Estimated by a model fitted to DFT

Hf0.5Zr0.5O2 in hafnia's polar orthorhombic form, with Hf and Zr in alternate (001) planes, B_Hf substitutional defect as a nearest neighbour of Ti at a site normally held by Hf by ML-HSE06 -> pair binding energy (B_Hf(+1) + Ti_Hf(0) → B_Hf–Ti_Hf(+1)) 0.45 eV
Ge, +3 state of the interstitial I atom, diamond-cubic by ML-predicted r2SCAN -> migration enthalpy 1.86 eV
4H-SiC, one P atom in place of a host Si atom as a nearest neighbour of the Li interstitial by ML-HSE06 -> reaction energy gain for P_Si(+1) + Li_i(-1) → P_Si–Li_i(0) 0.97 eV
cubic BAs in F-43m, nearest-neighbor pair of an extra, interstitial cobalt atom and substitutional manganese on the boron sublattice by ML-predicted HSE06 (remark: shallow levels aren't counted) -> transition level for +1/0 relative to the VBM 1.49 eV
monoclinic Ga2O3, C at an O site next to interstitial O by ML-HSE06 -> binding energy of the +4 complex 2.53 eV
anatase TiO2, +2 state of mobile interstitial W by ML-predicted HSE06 -> long-range migration barrier 1.91 eV
alpha-Al2O3 in R-3c, complex of a C atom occupying an Al site and a Cu_i interstitial by surrogate HSE06 -> binding energy for E_F pinned at mid-gap 1.25 eV
wurtzite ZnO in P63mc, As on O's site next to Nb on Zn's site by surrogate HSE06 -> binding energy of the +3 complex 0.73 eV
monoclinic ZrO2, carbon in place of one oxygen atom next to an extra, interstitial manganese atom by surrogate HSE06 (remark: shallow levels aren't counted) -> energy of the +3/+1 transition above the valence band top 2.49 eV
BN in F-43m, nearest-neighbour pair of the N vacancy and one I atom in place of a host N atom by ML-predicted HSE06 (remark: shallow levels aren't counted) -> +2/+1 thermodynamic level (from VBM) 2.63 eV
SnO2 in P42/mnm, mobile interstitial Ta, q = +2, rutile by surrogate HSE06 -> migration barrier 1.7 eV
rhombohedral LaAlO3 in R-3c, substitutional Ag on the Al sublattice paired with Lu at a La site by surrogate HSE06 (remark: shallow levels aren't counted) -> position of the -1/-2 level above the VBM 1.5 eV
GaAs in F-43m, interstitial Zr atoms in the 0 charge state, zinc-blende by ML-r2SCAN -> migration barrier 1.72 eV
Sc2O3 in Ia-3, interstitial As atom with charge +3, bixbyite by ML-estimated HSE06 -> migration barrier 1.98 eV
diamond cubic Si in Fd-3m, Au_Si-N_i pair by ML-HSE06 -> fixed-charge binding energy (q = -1) 1.41 eV
CuAu-I ordered InGaAs2 in P-4m2, Al on In's site next to Te on As's site, an ordered alloy by ML-estimated HSE06 -> complex binding energy with E_F at mid-gap -0.04 eV
wurtzite AlN in P63mc, Ta_Al substitutional defect in the first coordination shell of one Fe atom in place of a host Al atom by ML-HSE06 -> E_B (neutral) 2.07 eV
HfO2 in Pca21, Cu at an interstitial site next to one Mo atom in place of a host Hf atom by estimated HSE06 (remark: shallow levels aren't counted) -> thermodynamic 0/-1 level above the valence band 4.87 eV
zinc-blende ZnTe, manganese substituting for zinc paired with a tellurium vacancy by ML-HSE06 (remark: shallow levels aren't counted) -> +1/0 ionization level above the VBM 1.24 eV
zinc-blende InP, Lu substituting for In and S on the P sublattice on neighbouring sites by ML-HSE06 -> binding energy (positive if they attract) (Fermi level at the conduction band's bottom) 0.12 eV
crystalline InGaZnO4, with Ga and Zn ordered in rows, La_Zn-N_O complex by surrogate HSE06 -> binding energy (positive if they attract) (La_Zn(+1) + N_O(0) → La_Zn–N_O(+1)) -0.14 eV
orthorhombic Si2N2O, vacant O site paired with H at an interstitial site at nearest-neighbour distance by surrogate HSE06 (remark: shallow levels aren't counted) -> +1/0 charge-state transition energy above the VBM 3.99 eV
3C-GaP, nearest-neighbour configuration of a vacancy on the P sublattice and a vacant P site by ML-predicted HSE06 -> defect-pair binding energy for v_P(+1) + v_P(+1) → v_P–v_P(+2) 0.22 eV
fluorite CaF2, C on F's site next to a vacancy of Ca by surrogate HSE06 (remark: shallow levels aren't counted) -> charge transition level (+1/0) below the conduction band minimum 4.48 eV
hexagonal GaN, extra Cr atom between lattice sites adjacent to substitutional Cd on the Ga site by ML-predicted HSE06 -> pair binding energy (Cd_Ga(-1) + Cr_i(+3) → Cd_Ga–Cr_i(+2)) 1.98 eV
bulk 2H-MoS2, substitutional calcium on the molybdenum sublattice paired with phosphorus replacing a sulfur atom by ML-estimated HSE06 (remark: shallow levels aren't counted) -> E(+1/0) − E_VBM 0.06 eV
β-Si3N4, complex of an empty N lattice site and the Mn-on-Si substitution at nearest-neighbour separation by surrogate HSE06 -> charge-conserving binding energy for Mn_Si(-1) + v_N(0) → Mn_Si–v_N(-1) 3 eV
α-quartz SiO2, B_Si substitution paired with selenium on the oxygen site by ML-estimated HSE06 -> energy released by the reaction B_Si(-1) + Se_O(0) → B_Si–Se_O(-1) 0.63 eV
BeO in P63mc, Zr migration by the interstitial mechanism, wurtzite, charge +4 by ML-estimated r2SCAN -> rate-limiting migration barrier 2.79 eV
zinc-blende ZnS, Na on Zn's site next to Zr on Zn's site by estimated HSE06 (remark: shallow levels aren't counted) -> +1/0 ionization level above the VBM 2.69 eV
zinc-blende CdTe in F-43m, nearest-neighbor pair of a H_i interstitial and a La_Cd substitution by ML-HSE06 (remark: shallow levels aren't counted) -> transition level above valence band (+2/0) 0.94 eV